melt-quenched amorphous Ge–As–Se (19 at.% Ge, 9 at.% As and 72 at.% Se); ML-r²SCAN+D3 (remark: a learned potential made the glass); predicted gap without tail states 1.8 eV
melt-quenched amorphous SiLaTiOx (Si:La:Ti = 58:28:14); ML-HSE06 (remark: a learned potential made the glass); predicted band gap Eg including band-tail states 4.9 eV
melt-quenched amorphous silicon yttrium aluminum strontium oxide (Y/(Si+Y+Al+Sr) = 0.06, Al/(Si+Y+Al+Sr) = 0.05, Sr/(Si+Y+Al+Sr) = 0.04); ML-r²SCAN (remark: a learned potential made the glass); predicted band gap Eg including band-tail states 4.8 eV
melt-quenched amorphous Ge–Si–Se–S (17 at.% Ge, 9 at.% Si, 59 at.% Se and 15 at.% S); ML-r²SCAN+D3 (remark: a learned potential made the glass); predicted gap without tail states 1.9 eV
melt-quenched amorphous Ga–As–Te–S (9 at.% Ga, 16 at.% As, 7 at.% Te and 68 at.% S); ML-HSE06 (remark: a learned potential made the glass); predicted gap without tail states 2.1 eV
melt-quenched amorphous Mg-Ge-O-N (cation ratio Mg:Ge = 73:27, N/(N+O) = 0.22); ML-HSE06 (remark: a learned potential made the glass); predicted band gap Eg including band-tail states 3.5 eV
amorphous Sb25Te42Se33; ML-r²SCAN+D3 (remark: a learned potential made the glass); predicted gap without tail states 0.9 eV
melt-quenched amorphous Ge–Si–Te–Se (29 at.% Ge, 6 at.% Si, 53 at.% Te and 12 at.% Se); ML-HSE06 (remark: a learned potential made the glass); predicted gap without tail states 1.4 eV
amorphous As85Mg15 oxynitride with 22% N; ML-HSE06 (remark: a learned potential made the glass); predicted band gap Eg including band-tail states 3.5 eV
melt-quenched amorphous As–Sb–Te–Se (28 at.% As, 27 at.% Sb, 22 at.% Te and 23 at.% Se); ML-r²SCAN+D3 (remark: a learned potential made the glass); predicted gap without tail states 1.2 eV
melt-quenched amorphous Ga–Si–As–Te (13 at.% Ga, 10 at.% Si, 4 at.% As and 73 at.% Te); ML-HSE06 (remark: a learned potential made the glass); predicted gap without tail states 1.4 eV
amorphous Al62Si38 oxynitride with 19% N; ML-HSE06 (remark: a learned potential made the glass); predicted band gap Eg including band-tail states 4.5 eV
melt-quenched amorphous Ge–As–Se (16 at.% Ge, 47 at.% As and 37 at.% Se); ML-HSE06 (remark: a learned potential made the glass); predicted gap without tail states 1.9 eV
melt-quenched amorphous Si–Te (28 at.% Si and 72 at.% Te); ML-HSE06 (remark: a learned potential made the glass); predicted gap without tail states 1.7 eV
amorphous As26Mg23Ge15S36; ML-HSE06 (remark: a learned potential made the glass); predicted gap without tail states 2.6 eV
melt-quenched amorphous Ga–Ge–Te–Se (15 at.% Ga, 18 at.% Ge, 18 at.% Te and 49 at.% Se); ML-HSE06 (remark: a learned potential made the glass); predicted gap without tail states 1.8 eV
amorphous Ag85Si9Mg6 oxide; ML-HSE06 (remark: a learned potential made the glass); predicted band gap Eg including band-tail states 2.9 eV
amorphous Ge29Si6Se48Te17; ML-r²SCAN+D3 (remark: a learned potential made the glass); predicted gap without tail states 1.4 eV
melt-quenched amorphous SiAlTiOx (Si:Al:Ti = 64:30:6); ML-r²SCAN (remark: a learned potential made the glass); predicted band gap Eg including band-tail states 3.3 eV
melt-quenched amorphous Ga–Si–As–Sb–Te (19 at.% Ga, 11 at.% Si, 29 at.% As, 10 at.% Sb and 31 at.% Te); ML-HSE06 (remark: a learned potential made the glass); predicted gap without tail states 1.6 eV
melt-quenched amorphous Si–As–Te–Se (12 at.% Si, 16 at.% As, 29 at.% Te and 43 at.% Se); ML-HSE06 (remark: a learned potential made the glass); predicted gap without tail states 1.9 eV
melt-quenched amorphous MgSiAlOx (Mg:Si:Al = 46:46:8); ML-HSE06 (remark: a learned potential made the glass); predicted band gap Eg including band-tail states 5.4 eV
melt-quenched amorphous Ge-Ti-O-N (cation ratio Ge:Ti = 69:31, N/(N+O) = 0.12); ML-r²SCAN (remark: a learned potential made the glass); predicted band gap Eg including band-tail states 2.7 eV
melt-quenched amorphous Ga–As–Se (15 at.% Ga, 26 at.% As and 59 at.% Se); ML-r²SCAN+D3 (remark: a learned potential made the glass); predicted gap without tail states 1.6 eV